Properties predicted by machine learning for materials that may not exist (not first-principles results)

Mg₉Al₉Ga₆Si₇Ge₇Pt₄ (No. 12) | ML-r2SCAN meta-GGA | plasma frequency 2.86 eV
a-Si₂₁Te₅₆Se₂₃ | ML-r2SCAN+rVV10 (remark: a learned potential made the glass) | Young modulus 15.0 GPa
CdBr₂(0001) [P6₃mc] [4H polytype]/ZnSiN₂(010) [Pna2₁] stack, coincidence cell 2 | ML-r2SCAN+rVV10 (remark: this method failed a lab check) | interface separation energy 0.27 J/m²
amorphous Ag52Nb48 oxide | ML-r2SCAN meta-GGA (remark: a learned potential made the glass) | DC dielectric constant 23.6
copper gallium sulfide (CuGa₅S₈) (No. 75) | ML-r2SCAN and r2SCAN+rVV10 | ion-clamped dielectric constant 6.27
GdSr₂SbO₆ (No. 225) | ML-r2SCAN meta-GGA | effective mass of holes 1.83 m_e
Hf₂Cu/Si(110) Schottky contact | ML-r2SCAN with HSE06 band edges (remark: this method failed a lab check) | n-type SBH 0.33 eV
aluminum gallium antimonide (AlGa₂Sb₃) (No. 9), Ga on the Al site, at the chemical potential limit most favorable to the defect | ML-r2SCAN+rVV10 with HSE06 band edges (remark: further charges may be stable) | ΔHf (EF = E_VBM + Eg/2) -0.02 eV
CaNi3Ge2O8 (P-1) | ML-r2SCAN meta-GGA | B0 130 GPa
PbZr0.75Ti0.25O3/PbZrO3 on La0.5Bi0.5ScO3(001) | an ML model of a dielectric-dependent hybrid + spin-orbit coupling (remark: this method failed a lab check) | conduction band offset ΔEc (positive if lower in PbZr₀.₇₅Ti₀.₂₅O₃) 0.21 eV
kesterite ZnCu₂GeTe₄, Al replacing Zn, at the chemical potential limit most favorable to the defect | ML-r2SCAN+rVV10 with HSE06 band edges (remark: further charges may be stable) | ΔHf (EF = E_VBM + Eg/2) 0.36 eV
barium mercury indium sulfide (BaHgInS₃) (No. 2), at a temperature of 300 K | ML-r2SCAN+rVV10 | isotopically pure κph 0.85 W m⁻¹ K⁻¹
Hg0.5Zn0.5S/GaAs0.8125P0.1875 on In0.125Ga0.875As(001) | ML-HSE06 + spin-orbit coupling (remark: this method failed a lab check) | valence band offset ΔEv (positive if lower in GaAs₀.₈₁₂₅P₀.₁₈₇₅) -0.92 eV
amorphous Ir₅₅Fe₃₂Cr₅Nb₈ alloy | ML-r2SCAN meta-GGA (remark: a learned potential made the glass) | formation energy per atom (E_form) -0.04 eV per atom
Cu₂MgSiS₄(110) [Pmn2₁]/LaAlO₃(01-12) [R-3c] stack | ML-r2SCAN+rVV10 (remark: this method failed a lab check) | interface separation energy 1.23 J/m²
praseodymium indium telluride (PrIn₃Te₆) (No. 163) | ML-r2SCAN meta-GGA | B0 15.3 GPa
CoRhTiSe4 (Cm) | ML-r2SCAN meta-GGA (remark: without LO-TO splitting) | maximum zone-center phonon frequency (no LO-TO splitting) 305 cm-1
CoSi/α-Ga₂O₃(0001) Schottky contact | ML-r2SCAN meta-GGA | interfacial energy γ 0.71 J/m²
In₀.₈₁₂₅Ga₀.₁₈₇₅As₀.₉₃₇₅P₀.₀₆₂₅/Cd₀.₀₆₂₅Mg₀.₉₃₇₅Se₀.₉₃₇₅Te₀.₀₆₂₅ interface on a (001) GaSb substrate | ML-HSE06 + spin-orbit coupling (remark: this method failed a lab check) | valence band offset ΔEv (positive if lower in Cd₀.₀₆₂₅Mg₀.₉₃₇₅Se₀.₉₃₇₅Te₀.₀₆₂₅) 1.38 eV
HfO₂(110) (polar orthorhombic hafnia structure)–Re(0001) interface | ML-r2SCAN+rVV10 with HSE06 band edges | n-type SBH 2.58 eV
Zn₁₀K₈GeSe₁₂S₄ (No. 2) | ML-r2SCAN+rVV10 | electron effective mass m* 0.31 m_e
Hf₃Ir₄Mg intermetallic (No. 123) | ML-r2SCAN, quasi-harmonic to first order | αV/3 at 300 K (r2SCAN) 7.7 10⁻⁶/K
CuIr (Pnma), (100) surface | ML-r2SCAN meta-GGA | vacuum work function 4.91 eV
YIn/F-terminated diamond(001) Schottky contact | ML-r2SCAN with HSE06 band edges (remark: this method failed a lab check) | n-type SBH 0.33 eV